Learned estimates of DFT results for known or invented materials (not simulated directly).

compound	space group	case	theory	work function [eV]
(1 0 1) Hf4BN2 surface	Cmcm	-	ML-DFT-r2SCAN	3.6
(2 1 3) MgSe2In surface	I4/mmm	-	ML-DFT-r2SCAN	4.2
(0 0 1) Zr2Co2Al surface	Immm	-	ML-DFT-r2SCAN	2.8
Ca3In3Os	C2/m	(001) surface	ML-DFT-r2SCAN	3.2